Estimates from a network trained on simulations for possibly hypothetical materials (not simulated directly)

ML-r²SCAN predicts that Na$_7$Li intermetallic in P4/nmm, no. 129 has a ratio of absorption cross-section to particle volume for a small sphere suspended in water at wavelengths of 400 to 700 nm of 49.5 μm²/μm³.

ML-r²SCAN gives Sr3Al13Co12Ge7 in P4mm a ratio of absorption cross-section to particle volume for a small sphere suspended in water at wavelengths of 400 to 700 nm of 15.3 μm²/μm³.

ML-r²SCAN gives Ag6Zn3In in P-4m2 a ratio of absorption cross-section to particle volume for a small sphere suspended in water at wavelengths of 400 to 700 nm of 16.4 μm²/μm³.

ML-r²SCAN predicts that La2AgGa4U3 in P-4m2 has a ratio of absorption cross-section to particle volume for a small sphere suspended in water at wavelengths of 400 to 700 nm of 14.9 μm²/μm³.

ML-r²SCAN gives terbium palladium germanide (TbPdGe) in Pnma, no. 62 a ratio of absorption cross-section to particle volume for a small sphere suspended in water at wavelengths of 400 to 700 nm of 16.4 μm²/μm³.

ML-r²SCAN predicts that Be12Pd3PtAu2 in F-43m has a ratio of absorption cross-section to particle volume for a small sphere suspended in water at wavelengths of 400 to 700 nm of 17.6 μm²/μm³.

ML-r²SCAN+rVV10 predicts that SrInBi in P-43n has a ratio of absorption cross-section to particle volume for a small sphere suspended in water at wavelengths of 400 to 700 nm of 13.7 μm²/μm³.

ML-r²SCAN predicts that Ti2ON in R3m has a ratio of absorption cross-section to particle volume for a small sphere suspended in water at wavelengths of 400 to 700 nm of 27.0 μm²/μm³.

ML-r²SCAN predicts that Tb8YSc3P12 in Amm2 has a ratio of absorption cross-section to particle volume for a small sphere suspended in water at wavelengths of 400 to 700 nm of 11.8 μm²/μm³.

ML-r²SCAN predicts that aluminum oxide (Al$_3$O$_4$) in P$\bar{3}$m1, no. 164 has a ratio of absorption cross-section to particle volume for a small sphere suspended in water at wavelengths of 400 to 700 nm of 8.49 μm²/μm³.

ML-r²SCAN gives La$_3$RhPt$_2$In$_2$Sn in Amm2, no. 38 a ratio of absorption cross-section to particle volume for a small sphere suspended in water at wavelengths of 400 to 700 nm of 15.3 μm²/μm³.

ML-r²SCAN predicts that yttrium platinum arsenide (YPt$_2$As$_2$) in P$\bar{3}$m1, no. 164 has a ratio of absorption cross-section to particle volume for a small sphere suspended in water at wavelengths of 400 to 700 nm of 18.5 μm²/μm³.

ML-r²SCAN predicts that Y$_3$Cd intermetallic in P6$_3$/mmc, no. 194 has a ratio of absorption cross-section to particle volume for a small sphere suspended in water at wavelengths of 400 to 700 nm of 21.7 μm²/μm³.

ML-r²SCAN predicts that BaFeAu2Ge in P4/mmm has a ratio of absorption cross-section to particle volume for a small sphere suspended in water at wavelengths of 400 to 700 nm of 16.7 μm²/μm³.

ML-r²SCAN predicts that Pa$_2$Os intermetallic in I4/mcm, no. 140 has a ratio of absorption cross-section to particle volume for a small sphere suspended in water at wavelengths of 400 to 700 nm of 10.6 μm²/μm³.

ML-r²SCAN predicts that Hf$_4$AgIn$_7$ intermetallic in C2/m, no. 12 has a ratio of absorption cross-section to particle volume for a small sphere suspended in water at wavelengths of 400 to 700 nm of 11.3 μm²/μm³.